Calculated results with some random noise added

compound & space group & system & method & remark & result \\
\hline
HZO & Pc & Si–Al complex (SiHf–AlZr), an ordered alloy & approximate hybrid DFT (HSE06) & the host may rearrange around Al_Zr–Si_Hf(+1) & transition level above valence band (+1/0) 1.13 eV \\
HfSiO4 & I41/amd & N on O's site next to N on O's site & approximate hybrid DFT (HSE06) & - & transition level above valence band (+1/0) 2.46 eV \\
alpha-alumina & R-3c & Zn–N complex (ZnAl–NO) & approximate hybrid DFT (HSE06) & the host may rearrange around N_O–Zn_Al(+3) & transition level above valence band (+3/+2) 0.61 eV \\